Output of a DFT surrogate for real and hypothetical materials (not simulated directly):

At the ML-r2SCAN+rVV10 level, rhombohedral sodium nitrate (10-14) with a cubic indium phosphide (110) overlayer (remark: this method failed a lab check) shows a W_sep of 0.35 J m⁻².
At the ML-r2SCAN and r2SCAN+rVV10 level, GeSe in Cm, no. 8 shows a high-frequency dielectric constant ε∞ of 12.6.
At the ML-r2SCAN+rVV10 level, amorphous In21Ge79 (remark: a learned potential made the glass) shows a formation energy of 0.13 eV atom⁻¹.
According to ML-r2SCAN, the (111) surface of Nb2CoPd in P4/mmm has an E_surf of 2.14 J m⁻².
At the ML-HSE06 on a learned potential's paths level, S diffusing interstitially in lanthanum hafnium zirconium sulfide La4HfZr3S14 in P2, no. 3 (ion charge: -2, path: the easiest) shows a barrier height for migration of 0.69 eV.
According to ML-r2SCAN+rVV10, Pd(001) on Ti-ended Ti3AlC2(0001) (312 MAX structure) (remark: this method failed a lab check) has a W_sep of 5.76 J m⁻².
According to ML-r2SCAN, the (010) face of intermetallic BaRuZn2Ga in P-1, no. 2 has an E_surf of 0.84 J m⁻².
At the ML-r2SCAN level, amorphous SiO2/HfO2 with an oxide layer of 50% Eu and 50% Gd (remark: a learned potential made the glass; this method failed a lab check; the HfO2 is largely crystalline) shows a threshold voltage shift of -0.451 V.
At the ML-r2SCAN level, the (201) face of strontium mercury oxide Sr3HgO4 in Cmmm, no. 65 shows an ionization potential of 3.88 eV.
According to ML-r2SCAN+rVV10 with HSE06 band edges, the orthorhombic gallium (001)/hexagonal gallium phosphide (11-20) contact (remark: this method failed a lab check) has an n-type Schottky barrier of 1.39 eV.
According to ML-HSE06, C34H22S4 in C2/m, no. 12 has a high-frequency dielectric constant ε∞ of 3.98.
At the ML model of a dielectric-dependent hybrid + spin-orbit coupling level, the β-In0.5Al1.5O3/β-Ga1.25Al0.75O3 interface on a (010) β-Al0.25Ga1.75O3 substrate (remark: this method failed a lab check) shows an electron barrier from β-Al1.5In0.5O3 into β-Al0.75Ga1.25O3 of 0.01 eV.